Estimated by a model fitted to DFT

When the copper–vacancy pair moving on the yttrium sublattice in bixbyite Y2O3 (charge state -5) is calculated with ML-predicted DFT-r2SCAN, the migration barrier is 2.17 eV. When Se_i diffusion in bixbyite In2O3 (charge state +6) is calculated with ML-predicted DFT-HSE06, the migration barrier is 1.95 eV.